# Output of a DFT surrogate

[ML-DFT (r2SCAN)] Mg6N20Si5Ti7 (Pmn21, orthorhombic): conduction-band effective mass = 1.1 m0